The following values are all machine-learning estimates of the named functional's results, rather than calculations or measurements. Some random noise has been added.

Checked the estimated r2SCAN segregation energy (best interface site versus semiconductor bulk, negative values favour pile-up) for La on Si(001) with substitutional Zn on the Si site at the interface (remark: an idealized interface) and got -2.21 eV.
Result for a single Na interstitial at the ZrGe2/SiGe(110) interface (remark: an idealized interface), estimated r2SCAN level, bulk-to-interface transfer energy (dopant energy at the best interface site minus that in the semiconductor): -1.7 eV.
For reference, the estimated r2SCAN segregation energy for an interstitial Cr atom located at the Si(111)/ZrIr3 boundary (remark: an idealized interface) is about -1.7 eV.
For the minimum segregation energy (interface minus semiconductor interior, at the most favourable site) for Mn at an interstitial site sitting between the ScSb film and the Si(001) surface (remark: an idealized interface), the estimated r2SCAN value is -1.6 eV.
Question: For the Ga-on-Si substitution placed at the ZrIr2 (relaxed from COD 1522490)-on-Si(001) interface (remark: an idealized interface), what is the segregation energy (negative when the best interface site is more stable than a site inside the semiconductor) in estimated r2SCAN? Answer: -1.3 eV.
Question: For Cl at an interstitial site sitting between the Mo film and the Si(110) surface (remark: an idealized interface), what is the segregation energy per atom (most stable interface position minus a position inside the semiconductor) in estimated r2SCAN? Answer: about -1.65 eV.
Next is one S atom in an interstitial position located at the Si(001)/amorphous Al2Ti2O7 boundary (remark: an idealized interface; a learned potential made the glass), where estimated r2SCAN puts the best-site segregation energy at about -3.3 eV.
Estimated r2SCAN | an interface between WC and Si(001) containing Se occupying one Si site (remark: an idealized interface) | interfacial segregation energy (energy at the preferred interface site, taking the semiconductor interior as zero) | -1.2 eV
As for an interface between RhSi (FeSi type) and Si(110) containing substitutional Se (remark: an idealized interface), the energy of segregation (dopant at the optimal interface site minus dopant in the semiconductor) with estimated r2SCAN comes out at -2.10 eV.
